Output of a DFT surrogate for possibly hypothetical materials (not calculations):

We ran ML-r2SCAN+rVV10 on Bi(01-12)/monolayer MoSe₂ and found that its unrelaxed work of separation is 0.36 J/m².